Estimated by a model fitted to DFT

| Crystal | Method | Remark | Separation work [J m⁻²] |
|---|---|---|---|
| NiAl(110) (Pm-3m) with a Zr(10-11) (P6_3/mmc) overlayer | surrogate r²SCAN+rVV10 | - | 3.59 |
| I4/m Nb5Se4(110) on P-3m1 Hf2N2S(01-11) | surrogate r²SCAN+rVV10 | this method failed a lab check: work of separation | 1.5 |